Surrogate-model predictions

Crystal, Functional, Remark, Result
CdAs2(100) [I4_122] on top of BaTe3(101) [P-42_1m], estimated r2SCAN+rVV10, -, ideal work of separation (W_sep) 0.8 J m⁻²
LiTl(100) [Pm-3m] on top of Al(111) [Fm-3m], estimated r2SCAN+rVV10, -, ideal work of separation (W_sep) 1.3 J m⁻²
K-terminated KMgF3(001) with a Re(0001) overlayer, estimated r2SCAN+rVV10, this method failed a lab check: a work of adhesion's change between two substrates, separation work 0.3 J m⁻²
I4/mmm Hf3Te2(001) on Fm-3m TbAs(100), estimated r2SCAN+rVV10, -, ideal work of separation (W_sep) 0.5 J m⁻²
Ag(111) [Fm-3m] on top of GaAs(111)A [F-43m], estimated r2SCAN+rVV10, this method failed a lab check: work of separation, ideal work of separation (W_sep) 1.2 J m⁻²
RuAl2(001) [Fddd] on top of Ca4As2O(101) [I4/mmm], estimated r2SCAN+rVV10, -, ideal work of separation (W_sep) 1.4 J m⁻²
TaN(11-20) [P-62m] on top of GaSb(100) [F-43m], estimated r2SCAN+rVV10, this method failed a lab check: work of separation, ideal work of separation (W_sep) 1.1 J m⁻²
Cu2WS4(001) [I-42m] on top of SrMoO4(001) [I4_1/a], estimated r2SCAN+rVV10, -, ideal work of separation (W_sep) 0.4 J m⁻²
Sr2TiO4(001) with a Mg(0001) overlayer, estimated r2SCAN+rVV10, this method failed a lab check: a work of adhesion's change between two substrates, separation work 0.8 J m⁻²
TaTe4(100) [P4/mcc] on top of IrGe(001) [Pnma], estimated r2SCAN+rVV10, -, ideal work of separation (W_sep) 0.9 J m⁻²
BaTiO3(100) [P4mm] on top of ZnGa2O4(100) [Fd-3m], estimated r2SCAN+rVV10, -, ideal work of separation (W_sep) 2 J m⁻²
MgGeN2(010) [Pna2_1] on top of Gd3NbO7(010) [Cmcm], estimated r2SCAN+rVV10, -, ideal work of separation (W_sep) 1.3 J m⁻²
CoSi2(110) [Fm-3m] on top of Ni3P(110) [I-4], estimated r2SCAN+rVV10, -, ideal work of separation (W_sep) 3.1 J m⁻²
P63/mcm Ti5Si3(0001) on P-3m1 Ni2In3(01-11), estimated r2SCAN+rVV10, -, ideal work of separation (W_sep) 2.9 J m⁻²
Ag2SO4(011) [Fddd] on top of PbBi2S4(001) [Pnma], estimated r2SCAN+rVV10, -, ideal work of separation (W_sep) 0.7 J m⁻²
MgCO3(10−14) with an Os(0001) overlayer, estimated r2SCAN+rVV10, this method failed a lab check: a work of adhesion's change between two substrates, separation work 0.7 J m⁻²
NbN(10-10) [P-6m2] on top of BeO2H2(001) [P2_12_12_1], estimated r2SCAN+rVV10, this method failed a lab check: work of separation, ideal work of separation (W_sep) 0.6 J m⁻²
HfH2(101) [I4/mmm] on top of NdSe2(100) [P2_1/c], estimated r2SCAN+rVV10, this method failed a lab check: work of separation, ideal work of separation (W_sep) 1.2 J m⁻²
Ba3P4(110) [Fdd2] on top of RbLaO2(0001) [R-3m], estimated r2SCAN+rVV10, -, ideal work of separation (W_sep) 0.6 J m⁻²
ErMg(111) [Pm-3m] on top of TaBO4(110) [I4_1/amd], estimated r2SCAN+rVV10, this method failed a lab check: work of separation, ideal work of separation (W_sep) 2.6 J m⁻²
Ti3Al(10-10) [P6_3/mmc] on top of AgAlTe2(110) [I-42d], estimated r2SCAN+rVV10, this method failed a lab check: work of separation, ideal work of separation (W_sep) 2 J m⁻²
YSi2(11-20) [P6/mmm] on top of Pd(100) [Fm-3m], estimated r2SCAN+rVV10, -, ideal work of separation (W_sep) 3.9 J m⁻²
Ti3SiC2(0001) [P6_3/mmc] on top of Ru5Si3(010) [Pbam], estimated r2SCAN+rVV10, -, ideal work of separation (W_sep) 5.2 J m⁻²
NbP(001) [I4_1md] on top of PrBr3(10-10) [P6_3/m], estimated r2SCAN+rVV10, this method failed a lab check: work of separation, ideal work of separation (W_sep) 1.1 J m⁻²
P63/mmc K3As(0001) on P-3m1 HfSe2(0001), estimated r2SCAN+rVV10, -, ideal work of separation (W_sep) 0.5 J m⁻²
TiO2(110) [P4_2/mnm] on top of BP(110) [F-43m], estimated r2SCAN+rVV10, -, ideal work of separation (W_sep) 0.9 J m⁻²
Nb(100) [Im-3m] on top of BaSnF6(11-20) [R-3], estimated r2SCAN+rVV10, this method failed a lab check: work of separation, ideal work of separation (W_sep) 2.3 J m⁻²
Ca3SnO(110) [Pm-3m] on top of LiAlSi(110) [F-43m], estimated r2SCAN+rVV10, -, ideal work of separation (W_sep) 1 J m⁻²
P-62m Pd2Si(11-21) on P63/mmc Hf(10-11), estimated r2SCAN+rVV10, -, ideal work of separation (W_sep) 4 J m⁻²
Zr3Te(100) [I-4] on top of MoC(11-20) [P-6m2], estimated r2SCAN+rVV10, -, ideal work of separation (W_sep) 4.1 J m⁻²
Zr2Si(101) [I4/mcm] on top of TbTe(100) [Fm-3m], estimated r2SCAN+rVV10, -, ideal work of separation (W_sep) 1.6 J m⁻²
ThRh3(111) [Pm-3m] on top of Pt(100) [Fm-3m], estimated r2SCAN+rVV10, -, ideal work of separation (W_sep) 4.2 J m⁻²